Read every value below as a machine-learned estimate of what the stated method would give, not as a calculation or measurement. Some random noise has been added.

Going by ML-HSE06, the neutral binding energy (referenced to the two isolated neutral defects, positive if pairing is favoured) for β-Si3N4 with Br at a site normally held by N sitting right next to substitutional Au on the Si site should be about 7.28 eV.
We consider the Ni interstitial in the first coordination shell of substitutional Cd on the B site in cubic BN, for which the ML-HSE06 binding energy (separated minus paired, all defects neutral) is about 4.3 eV.
For reference, the ML-HSE06 binding energy (drop in energy from two distant neutral defects to one neutral pair) for Bi occupying one P site with an extra Na atom between lattice sites as its nearest neighbour in zinc-blende GaP is 0.44 eV.
The value we adopt for the ML-HSE06 pair dissociation energy (energy needed to split the neutral pair into isolated neutral defects) of Sb at a site normally held by La as a nearest neighbour of As occupying one O site in La2O3 (P-3m1) is 2.98 eV.
The table lists the ML-HSE06 pairwise binding energy for N at a site normally held by O and P on the Zn sublattice in adjacent positions in the ZnO lattice (remark: all defects neutral) as about 3.47 eV.
In the ML-HSE06 description of a single C interstitial as a nearest neighbour of the Li_Ga substitutional defect in InGaAs2, the neutral binding energy (referenced to the two isolated neutral defects, positive if pairing is favoured) is 1.07 eV.
The table lists the ML-HSE06 neutral-pair binding energy (positive when the pair is more stable than its separate neutral parts) for the nearest-neighbour configuration of one Ti atom in an interstitial position and Co at a site normally held by B in zinc-blende BAs as 1.59 eV.
Turning to the F_i defect as a nearest neighbour of Na at an interstitial site in cubic BN, the ML-HSE06 neutral complex binding energy amounts to 5.2 eV.
For reference, the ML-HSE06 pair binding strength (energy by which the neutral pair lies below its separate neutral constituents) for a complex of a single P atom replacing S and an extra Cl atom between lattice sites at nearest-neighbour separation in bulk 2H-MoS2 is 1.28 eV.
Turning to Be substituting for In as a nearest neighbour of an extra Hf atom between lattice sites in InGaAs2, the ML-HSE06 pair dissociation energy (energy needed to split the neutral pair into isolated neutral defects) amounts to 0.96 eV.
When the nearest-neighbour pair of N on the C sublattice and Cu at an interstitial site in 4H-SiC is treated with ML-HSE06, the neutral complex binding energy is 1.3 eV.
